Output of a DFT surrogate for real and hypothetical materials.

With ML-r2SCAN+rVV10, we obtain for an Al5C3N (0001)/polonium (110) stack (remark: this method failed a lab check) an interfacial work of separation of 0.51 J/m².
Calculations on amorphous Hf84Bi16 with ML-r²SCAN (remark: a learned potential made the glass; the modulus is about 15% above a fully relaxed glass's) yield a Young's modulus of 83 GPa.